Estimates for ideal, clean interfaces

crystal	theory	remark	work of separation [J/m²]
orthorhombic CuSe2 (101)/NaCl-type ThP (100) interface	ML-estimated r2SCAN+rVV10	-	1.79
bct In (110)/tetragonal Zr3GeO8 (001) interface	ML-estimated r2SCAN+rVV10	this method failed a lab check: work of separation	0.56
D03 LaMg3 (111)/rhombohedral Ti2O3 (0001) interface	ML-estimated r2SCAN+rVV10	-	2.61
B2 TmTl (111)/tetragonal NbAs (001) interface	ML-estimated r2SCAN+rVV10	-	2.89
CaF2-type NiSi2 (110)/trigonal Ta2C (0001) interface	ML-estimated r2SCAN+rVV10	-	4.34
I4/mcm Hf2Ge(101) on Fm-3m PrH2(111)	ML-estimated r2SCAN+rVV10	-	1.84
orthorhombic perovskite-structured NaTaO3 (010)/Pb (111) interface	ML-estimated r2SCAN+rVV10	this method failed a lab check: a work of adhesion's change between two substrates	0.45
C2/m Pt3Si(11-1) on Pbcn BiVO4(010)	ML-estimated r2SCAN+rVV10	this method failed a lab check: work of separation	0.98
Pnma SrSnO3(010) on Pm-3m PbTiO3(110)	ML-estimated r2SCAN+rVV10	-	1.57
tetragonal CuInSe2 (110)/orthorhombic Sb2Se3 (100) interface	ML-estimated r2SCAN+rVV10	-	0.32
Fm-3m Ni(100) on Pmn21 AgCu2PS4(010)	ML-estimated r2SCAN+rVV10	this method failed a lab check: work of separation	2.36
fluorite-type DyH2 (111)/cubic TmMg (100) interface	ML-estimated r2SCAN+rVV10	-	1.62